{"formula": "K3Pt2P3", "sg": "Cmcm", "xc": "ML-r2SCAN+rVV10", "resistivity times mean free path along best axis [×10⁻¹⁶ Ω m²]": 19.1}
{"formula": "In7Fe3Ni7S22", "sg": "I4mm", "xc": "ML-r2SCAN", "resistivity times mean free path along best axis [×10⁻¹⁶ Ω m²]": 83}
{"formula": "NbMoBC", "sg": "Cmmm", "xc": "ML-r2SCAN", "resistivity times mean free path along best axis [×10⁻¹⁶ Ω m²]": 9.5}
{"formula": "HoRhAl", "sg": "P-62m", "xc": "ML-r2SCAN", "resistivity times mean free path along best axis [×10⁻¹⁶ Ω m²]": 11.1}
{"formula": "MoRh2MnAl2", "sg": "Immm", "xc": "ML-r2SCAN", "resistivity times mean free path along best axis [×10⁻¹⁶ Ω m²]": 14.5}
{"formula": "Nb6CrAl2", "sg": "P-62m", "xc": "ML-r2SCAN", "resistivity times mean free path along best axis [×10⁻¹⁶ Ω m²]": 7.5}
{"formula": "La15Y3Zn18Ag2Pd4", "sg": "P31m", "xc": "ML-r2SCAN", "resistivity times mean free path along best axis [×10⁻¹⁶ Ω m²]": 22.9}
{"formula": "Re3TcC2", "sg": "P63/mmc", "xc": "ML-r2SCAN", "resistivity times mean free path along best axis [×10⁻¹⁶ Ω m²]": 10.8}
{"formula": "PaAg3Sn10Te12Se4", "sg": "Cc", "xc": "ML-r2SCAN+rVV10", "resistivity times mean free path along best axis [×10⁻¹⁶ Ω m²]": 72}
{"formula": "CaZr3AgGe5", "sg": "P3m1", "xc": "ML-r2SCAN", "resistivity times mean free path along best axis [×10⁻¹⁶ Ω m²]": 22.5}
{"formula": "AlFe6Rh6", "sg": "Immm", "xc": "ML-r2SCAN", "resistivity times mean free path along best axis [×10⁻¹⁶ Ω m²]": 12.5}
{"formula": "NdZr3Ga7Cu2", "sg": "R-3m", "xc": "ML-r2SCAN", "resistivity times mean free path along best axis [×10⁻¹⁶ Ω m²]": 20.1}
{"formula": "CaCoN2", "sg": "Cc", "xc": "ML-r2SCAN", "resistivity times mean free path along best axis [×10⁻¹⁶ Ω m²]": 39.9}
{"formula": "Ni5AgTe2Pd30", "sg": "P-6m2", "xc": "ML-r2SCAN", "resistivity times mean free path along best axis [×10⁻¹⁶ Ω m²]": 15.4}
{"formula": "VGa2", "sg": "Cmcm", "xc": "ML-r2SCAN", "resistivity times mean free path along best axis [×10⁻¹⁶ Ω m²]": 16.9}
{"formula": "Ba2Dy5PtC2Br8", "sg": "R-3", "xc": "ML-r2SCAN+rVV10", "resistivity times mean free path along best axis [×10⁻¹⁶ Ω m²]": 47.3}
{"formula": "Ni3GeP", "sg": "Cmcm", "xc": "ML-r2SCAN", "resistivity times mean free path along best axis [×10⁻¹⁶ Ω m²]": 10.0}
{"formula": "Pd4Au3Zn", "sg": "I4/mmm", "xc": "ML-r2SCAN", "resistivity times mean free path along best axis [×10⁻¹⁶ Ω m²]": 13.0}
{"formula": "PtNiS", "sg": "C2/m", "xc": "ML-r2SCAN+rVV10", "resistivity times mean free path along best axis [×10⁻¹⁶ Ω m²]": 12.6}
{"formula": "Y2FeCoGe4", "sg": "Amm2", "xc": "ML-r2SCAN", "resistivity times mean free path along best axis [×10⁻¹⁶ Ω m²]": 17.0}
{"formula": "Zr2Ir2Zn3", "sg": "C2/m", "xc": "ML-r2SCAN", "resistivity times mean free path along best axis [×10⁻¹⁶ Ω m²]": 13.0}
{"formula": "Zr4RuRh3", "sg": "I4/mmm", "xc": "ML-r2SCAN", "resistivity times mean free path along best axis [×10⁻¹⁶ Ω m²]": 8.9}
{"formula": "Sr9Zn8Sn3Pt4", "sg": "P-3m1", "xc": "ML-r2SCAN", "resistivity times mean free path along best axis [×10⁻¹⁶ Ω m²]": 24.3}
{"formula": "Sc4V3GaPt2", "sg": "P3m1", "xc": "ML-r2SCAN", "resistivity times mean free path along best axis [×10⁻¹⁶ Ω m²]": 26.5}